Y2S3 [R-3], at 300 K; ML-DFT-r2SCAN; isotopically pure lattice thermal conductivity: 4.8 W/(m K)
NiGaMoO6 [P42nm], at 300 K; ML-r2SCAN+U; isotopically pure lattice thermal conductivity: 7.7 W/(m K)
LaSc(AsO₄)₂ [P3, trigonal], temp. 300 K; ML-r2SCAN+U; isotopically pure lattice thermal conductivity: 2.31 W/(m K)
Rb₂K₂OBr₂ [I4/mmm, tetragonal], temp. 300 K; ML-DFT-r2SCAN; isotopically pure lattice thermal conductivity: 0.77 W/(m K)
AgNbO₃ [R3c, rhombohedral], temp. 300 K; ML-DFT-r2SCAN; isotopically pure lattice thermal conductivity: 2.67 W/(m K)
Na3Al2InAg6As6 [P-1], at 300 K; ML-r2SCAN+rVV10; isotopically pure lattice thermal conductivity: 0.45 W/(m K)
HgI [F-43m], temperature: 300; ML-DFT-r2SCAN; mean lattice thermal conductivity with one isotope of each element at 300 K by the Boltzmann equation in r2SCAN: 0.33 W/(m K)
TlAg16B15Se32 [I-4], at 300 K; ML-DFT-r2SCAN; isotopically pure lattice thermal conductivity: 0.43 W/(m K)
LuGe₇BiB₁₄O₃₉ [P2₁/c, monoclinic], temperature: 300; ML-DFT-r2SCAN; mean lattice thermal conductivity with one isotope of each element at 300 K by the Boltzmann equation in r2SCAN: 5.5 W/(m K)
CuBeGaSe₃ [Cm, monoclinic]; ML-r2SCAN+rVV10; mean lattice thermal conductivity with one isotope of each element at 300 K by the Boltzmann equation in r2SCAN: 11.6 W/(m K)
NaCaGaS3 [C2/m], temperature: 300; ML-DFT-r2SCAN; mean lattice thermal conductivity with one isotope of each element at 300 K by the Boltzmann equation in r2SCAN: 1.78 W/(m K)
Na₅Nb₂S₄Cl₉ [Immm, orthorhombic], temp. 300 K; ML-r2SCAN+rVV10; isotopically pure lattice thermal conductivity: 0.96 W/(m K)
Cs₃LiMg₂Ge₂O₈ [Pca2₁, orthorhombic], temperature: 300; ML-r2SCAN+rVV10; mean lattice thermal conductivity with one isotope of each element at 300 K by the Boltzmann equation in r2SCAN: 1.07 W/(m K)
CsCeS2F [P21/m]; ML-DFT-r2SCAN; mean lattice thermal conductivity with one isotope of each element at 300 K by the Boltzmann equation in r2SCAN: 1.32 W/(m K)
AgPO₂ [C2/c, monoclinic], temp. 300 K; ML-DFT-r2SCAN; isotopically pure lattice thermal conductivity: 1.96 W/(m K)
BaGe₂B₂O₈ [Pnma, orthorhombic], temp. 300 K; ML-DFT-r2SCAN; isotopically pure lattice thermal conductivity: 3.21 W/(m K)